Estimates, from a fitted model

# ML-estimated resistivity [μΩ-cm]; ML-estimated bulk modulus [GPa]; ML-estimated Debye temperature [K]
NaNb2O4: 120, 138, 478
Ta0.5Ti2.5Al0.81C2: 46, 178, 661
Y2In4FeSi2: 58, 83, 275
AlPdB: 27, 170, 405
Ir4GeSe3: 130, 153, 235
ErRhC2: 78, 180, 393
Tb2DySb3: 44, 64, 236
Cr1.65Fe0.35As: 350, 118, 358
ScInSn [F-43m, no. 216]: 41, 66, 257
CTi0.89Zr0.11 [Fm-3m, no. 225]: 36, 237, 880
Hf2PbN [P63/mmc, no. 194]: 52, 155, 220
Nb8Cu: 29, 179, 298
Sc3Se: 130, 72, 357
Fe3NiO: 63, 146, 339
ScInFe: 120, 93, 309
Fe3O: 110, 146, 329
ZrFe6Sn6: 140, 118, 357
ZnNiSb: 13, 107, 297
Pr(Sb3Rh)4: 250, 96, 255
Fe4Ir2O: 100, 205, 313
ZnVB [Pnma, no. 62]: 36, 176, 638
AlNi3C: 80, 180, 338
PrRh2Sn2C: 100, 135, 271
NiPtO2: 9, 221, 364